Calculated results with some random noise added

{"compound": "InGaZnO4", "space_group": "P2/m", "system": "Si atom occupying a Ga site beside Mg replacing a Zn atom, an ordered alloy", "method": "approximate HSE06", "binding energy with the Fermi level at mid-gap [eV]": -0.13}